Surrogate-model predictions

Formula	Method	Remark	Work of separation [J/m²]
P63/mmc Mg(0001) on I4/mcm Pt3Ge(211)	ML-predicted r²SCAN+rVV10	-	3.25
Zn(0001)–VB(101) interface	ML-predicted r²SCAN+rVV10	this method has passed no lab check, and failed one on pairs that react	2.81
Sb2Te(0001) (P-3m1)/Ba2Bi2O5(10-1) (P2_1/c) interface	ML-predicted r²SCAN+rVV10	this method failed a lab check: work of separation	0.28
I4/mcm Ta2Ni(101) on Pm-3n Mo3Ge(100)	ML-predicted r²SCAN+rVV10	-	5.38